formula; method; remark; ΔE_form [eV per atom]
non-crystalline Si0.86Ta0.12Sc0.02O1.179N0.581; ML-r2SCAN; a learned potential made the glass; -2.2
amorphous Si47La32Ta21 oxynitride with 23% N; ML-r2SCAN; a learned potential made the glass; -2.7
non-crystalline 65SiO2·29SrO·6MgO; ML-r2SCAN; a learned potential made the glass; -3.1
non-crystalline Sb34Te15Se51; ML-r2SCAN+D3; a learned potential made the glass; -0.1
amorphous La47Si40Al13 oxynitride with 37% N; ML-r2SCAN; a learned potential made the glass; -2.6
amorphous Si78Ta14Mg8 oxide; ML-r2SCAN; a learned potential made the glass; -2.9
non-crystalline Ge21Si7Se72; ML-r2SCAN+D3; a learned potential made the glass; -0.2
non-crystalline Si0.52Sr0.31La0.17O0.888N0.478; ML-r2SCAN; a learned potential made the glass; -2.5